CaHf(BO$_3$)$_2$ in R$\bar{3}$, no. 148 by ML-r2SCAN + SOC -> k-linear conduction-band spin-splitting coefficient 0.000 eV Å
BaGaO(BO$_3$) in Pbam, no. 55 by ML-r2SCAN + SOC -> k-linear conduction-band spin-splitting coefficient 0.000 eV Å